Every entry in this file is a machine-learned estimate of what the listed functional would return, not a calculated or measured result. Some random noise has been added.

This section concerns one Cl atom in an interstitial position and a vacancy left by a missing S atom in adjacent positions in the bulk 2H-WS2 lattice, whose binding energy (energy released when two neutral defects form a neutral pair) in ML-predicted HSE06 is 4.5 eV.
ML-predicted HSE06 predicts the defect-defect binding energy for the vanadium adatom next to the Ni-on-Mo substitution in monolayer MoS2 (remark: all defects neutral) to be 4.51 eV.
For substitutional Si on the Y site paired with the Mo-on-Y substitution at nearest-neighbour distance in Y2O3, ML-predicted HSE06 gives the binding energy (neutral pair relative to its separate neutral parts, positive if bound) as -0.84 eV.
At the ML-predicted HSE06 level, the binding energy (energy released when two neutral defects form a neutral pair) for the nearest-neighbour configuration of Cu at a site normally held by Ga and the Au interstitial in GaN is 3.0 eV.
